Approximate values from a learned model for real and hypothetical materials

formula, method, remark, estimated Tauc band gap [eV]
amorphous Sn90Al10 oxide, ML-r2SCAN with HSE06's shift, a learned potential made the glass; this method failed a lab check, 2.30
"amorphous indium-germanium-phosphorus-tellurium (17 at.% In, 3 at.% Ge, 8 at.% P and 72 at.% Te)", ML-r2SCAN with HSE06's shift, a learned potential made the glass; this method failed a lab check, 0.68
amorphous Si73Mg23B4 oxide, ML-r2SCAN with HSE06's shift, a learned potential made the glass; this method failed a lab check, 6.57
"amorphous germanium-antimony-selenium (13 at.% Ge, 44 at.% Sb and 43 at.% Se)", ML-r2SCAN with HSE06's shift, a learned potential made the glass; this method failed a lab check, 0.66
"amorphous antimony-tellurium-sulfur (46 at.% Sb, 7 at.% Te and 47 at.% S)", ML-r2SCAN with HSE06's shift, a learned potential made the glass; this method failed a lab check, 1.16
amorphous Al56Na44 oxide, ML-r2SCAN with HSE06's shift, a learned potential made the glass; this method failed a lab check, 4.75
amorphous Si82Zr18 oxynitride with 35% N, ML-r2SCAN with HSE06's shift, a learned potential made the glass; this method failed a lab check, 4.00
amorphous Ga-Si-Zn-W-O (cation ratio Ga:Si:Zn:W = 39:32:16:13), ML-r2SCAN with HSE06's shift, a learned potential made the glass; this method failed a lab check, 4.51